Estimated by a model fitted to DFT

zircon-type HfSiO₄, nitrogen incorporated on the oxygen sublattice neighboring beryllium incorporated on the hafnium sublattice; ML-HSE06 hybrid DFT (remark: shallow levels aren't counted); E(0/-) - E_VBM: 2.38 eV
2H-WSe₂, hydrogen interstitial neighboring titanium incorporated on the tungsten sublattice; ML-estimated HSE06 hybrid DFT (remark: shallow levels aren't counted); E(0/-) - E_VBM: 0.25 eV
zircon-type ZrSiO₄, hafnium incorporated on the silicon sublattice neighboring carbon incorporated on the zirconium sublattice; ML-HSE06 hybrid DFT (remark: shallow levels aren't counted); E(+/0) - E_VBM: 0.84 eV
Si, copper interstitial neighboring a chlorine interstitial; surrogate HSE06 hybrid DFT (remark: shallow levels aren't counted); E(2+/+) - E_VBM: 0.47 eV
sinoite (Si₂N₂O), fluorine interstitial neighboring zirconium incorporated on the silicon sublattice; ML-estimated HSE06 hybrid DFT (remark: shallow levels aren't counted); E(0/-) - E_VBM: 1.1 eV
beta-Si₃N₄, native nitrogen interstitial neighboring a lithium interstitial; ML-predicted HSE06 hybrid DFT (remark: shallow levels aren't counted); E(+/0) - E_VBM: 1.33 eV
β-Ga2O3 [C2/m], Mn on Ga's site next to Mo on Ga's site; surrogate HSE06 hybrid DFT (remark: shallow levels aren't counted); E(+/0) - E_VBM: 2.51 eV
HfZrO4 [Pc], N on O's site next to Y on Zr's site, an ordered alloy; ML-estimated HSE06 hybrid DFT (remark: shallow levels aren't counted); E(2+/+) - E_VBM: 1.85 eV
cubic Y2O3 [Ia-3], interstitial C next to interstitial O; estimated HSE06 hybrid DFT (remark: shallow levels aren't counted); E(0/2-) - E_VBM: 3.63 eV
cubic BAs [F-43m], Br on As's site next to Ga on As's site; surrogate HSE06 hybrid DFT (remark: shallow levels aren't counted); E(+/0) - E_VBM: 0.43 eV
monoclinic ZrO₂ [P2₁/c], silicon incorporated on the zirconium sublattice neighboring molybdenum incorporated on the zirconium sublattice; surrogate HSE06 hybrid DFT (remark: shallow levels aren't counted); E(2+/+) - E_VBM: 3.01 eV
GaN, beryllium interstitial neighboring rhenium incorporated on the gallium sublattice; estimated HSE06 hybrid DFT (remark: shallow levels aren't counted); E(5+/4+) - E_VBM: 0.06 eV
tetragonal TiSrO₃ [I4/mcm], zinc incorporated on the strontium sublattice neighboring carbon incorporated on the oxygen sublattice; ML-estimated HSE06 hybrid DFT (remark: shallow levels aren't counted); E(7+/6+) - E_VBM: 0.16 eV
C-type Sc₂O₃, nitrogen incorporated on the oxygen sublattice neighboring carbon incorporated on the oxygen sublattice; estimated HSE06 hybrid DFT (remark: shallow levels aren't counted); E(5+/3+) - E_VBM: 2.28 eV
c-In₂O₃, missing indium atom neighboring phosphorus incorporated on the oxygen sublattice; ML-estimated HSE06 hybrid DFT (remark: shallow levels aren't counted); E(+/0) - E_VBM: 2.46 eV
c-BN, missing boron atom neighboring fluorine incorporated on the nitrogen sublattice; ML-predicted HSE06 hybrid DFT (remark: shallow levels aren't counted); E(-/2-) - E_VBM: 3.98 eV